PbSnO₃/SrTiO₃ heterojunction, strained to SrTiO₃ (001) by an ML model of a dielectric-dependent hybrid with spin–orbit coupling (remark: this method failed a lab check) -> hole barrier from the first layer into the second 0.3 eV
ordered Cs₀.₅K₀.₅F (R-3m, no. 166) by ML-r²SCAN+rVV10 -> hole mass 4 m_e
S₁₄Sn₂Y₆Zn (P3, no. 143) by ML-HSE06 hybrid DFT -> electronic permittivity 6.5
Br₂H₂Mn (C2/c, no. 15) by ML-r²SCAN+U+rVV10 -> electron effective mass 1.4 electron masses
Ag₄O₅P₂ (101) (Pnna, no. 52) by ML-r2SCAN meta-GGA -> ionization energy 5.6 eV
amorphous Ge27Ga5S44Te24 by ML-r²SCAN with HSE06's shift (remark: a learned potential made the glass; this method failed a lab check) -> predicted Tauc gap 1.1 eV
In0.5Ga0.5P/Al0.25Ga0.75As0.9375P0.0625 on GaAs(001) by ML-HSE06 with spin–orbit coupling (remark: this method failed a lab check) -> hole barrier from the first layer into the second -0.3 eV
Al0.625Ga0.375As0.375P0.625/Ge on GaP(110) by ML-HSE06 with spin–orbit coupling (remark: this method failed a lab check) -> hole barrier from the first layer into the second -1.4 eV
Mg₆MnO₈ (P2₁/m, no. 11) by ML-r²SCAN+U -> hole mass 5 m_e
Ni₂Pt₈Ta (C2/m, no. 12) by ML-r2SCAN meta-GGA -> formation energy -0.3 eV per atom
NiVO3F (P-1), (111) surface, from the bulk band edges by ML-r2SCAN meta-GGA -> ionization energy 7.8 eV
cobalt metal (P6₃/mmc, no. 194), Ga at infinite dilution by ML-r2SCAN meta-GGA -> heat of solution from its element -0.4 eV
Cl₃HgPb₃Se₄Si (0001) (P3m1, no. 156) by ML-r2SCAN meta-GGA -> surface energy 0.1 J/m²
sodium aluminum double tungstate (C2/c, no. 15) by ML-r2SCAN meta-GGA -> hole mass 6 m_e
Ba3Zr2O7 (I4/mmm), Mo on Zr's site by ML-HSE06 hybrid DFT (remark: further charges may be stable) -> transition level above valence band (+1/0) 3.0 eV
rhombohedral Ti₅Al₂C₃(0001)/monoclinic Sc₂Si₂O₇(110) contact by ML-r²SCAN+rVV10 with HSE06 band edges (remark: this method failed a lab check) -> electron barrier 1.0 eV
CrNb₃O₈ (P2₁/c, no. 14), native niobium interstitial (Nbᵢ) by ML-HSE06 hybrid DFT (remark: further charges may be stable) -> transition level above valence band (+1/0) 0.9 eV
Hf₃ScZr₂ (10-13) (P-62m, no. 189) by ML-r2SCAN meta-GGA -> work function 3.5 eV
tetragonal WB(001)/rhombohedral KYS₂(10-14) contact by ML-r²SCAN+rVV10 with HSE06 band edges (remark: this method failed a lab check) -> electron barrier 1.0 eV
Ba3Sc3Ti4NbO18 (R3m) by ML-r2SCAN meta-GGA -> electron effective mass 2.6 electron masses
CdSe₃Zn₂ (Cc, no. 9), nitrogen atom occupying a selenium lattice site (NSe) by ML-HSE06 hybrid DFT (remark: further charges may be stable) -> transition level above valence band (0/-1) 0.1 eV
orthorhombic Bi₂S₃(100) with a β-BaO₂H₂(001) overlayer, coincidence cell 2 by ML-r²SCAN+rVV10 with HSE06 band edges -> valence offset (film less substrate) -0.9 eV
AlAuP₂Se₆ (C2, no. 5) by ML-r²SCAN and r²SCAN+rVV10 -> static dielectric constant 12
O₈Se₂VY (P2₁/c, no. 14), native yttrium interstitial (Yᵢ) by ML-HSE06 hybrid DFT (remark: further charges may be stable) -> transition level above valence band (+1/0) 2.3 eV